Output of a DFT surrogate for known or invented materials (not simulated directly)

crystal & space group & method & average interband dielectric loss factor ε″ over the 800–2500 nm band \\
\hline
tetragonal Ta8Dy & I4/mmm & ML-r2SCAN meta-GGA & 43.2 \\
tetragonal Si4NbC4 & I4/m & ML-r2SCAN meta-GGA & 9.9 \\
rhombohedral Ca3Mg2Ni7 & R-3m & ML-r2SCAN meta-GGA & 43.0 \\
tetragonal Zr6AlSb & P4/mmm & ML-r2SCAN meta-GGA & 46.7 \\
orthorhombic BaAu3P & Cmcm & ML-r2SCAN meta-GGA & 22.7 \\
Zr4Zn3In & R-3m & ML-r2SCAN meta-GGA & 31.1 \\
Nb4AlPt2 & R-3m & ML-r2SCAN meta-GGA & 51.4 \\
orthorhombic Cu2GeO2S & Imm2 & ML-r²SCAN+rVV10 & 2.3 \\
cubic TiInGaSc & F-43m & ML-r2SCAN meta-GGA & 29.5 \\
hexagonal Au2Pt6Sb3 & P-62m & ML-r2SCAN meta-GGA & 38.4 \\
tetragonal SrBa2Zn & P4mm & ML-r2SCAN meta-GGA & 28.9 \\
monoclinic Y3GeTe2 & C2/m & ML-r²SCAN+rVV10 & 2.2 \\